Every entry in this file is a machine-learned estimate of what the listed functional would return, not a calculated or measured result. Some random noise has been added.

System: the chromium–tungsten complex (Cr_La–W_La) in A-lanthana; functional: estimated HSE06 hybrid DFT; pairing energy (neutral defects, > 0 is attractive): 0.1 eV.
If you need the pairing energy (positive if bound) for neutral pair from neutral constituents for an arsenic vacancy complexed with a silver-on-indium substitution in CuAu-I ordered In0.5Ga0.5As (P-4m2, chemically ordered alloy), estimated HSE06 hybrid DFT gives 0.92 eV.
For a system consisting of a Hf-for-B substitution neighboring a Sb-for-As substitution in cubic BAs, the estimated HSE06 hybrid DFT association energy (> 0 is attractive) for neutral defects is 1.0 eV.
For Bi on O's site next to C on O's site in alpha-SnO (P4/nmm), the binding energy (positive if they attract) (between neutral defects) expected from estimated HSE06 hybrid DFT is 0.42 eV.
At the estimated HSE06 hybrid DFT level, the binding energy E_b for neutral pair from neutral constituents (energy released on pairing) for H on Sb's site next to interstitial Co in zinc-blende GaSb (F-43m) is 2.15 eV.
Method: estimated HSE06 hybrid DFT; property: binding energy (positive if they attract) (between neutral defects); structure: the In-As pair (In_La–As_O) in hexagonal La2O3 (P-3m1); value: 0.6 eV.
The pair binding energy for neutral pair from neutral constituents (positive means attraction) that estimated HSE06 hybrid DFT assigns to vanadium on Sc's site next to interstitial Fe in cubic Sc2O3 (Ia-3) is 1.6 eV.
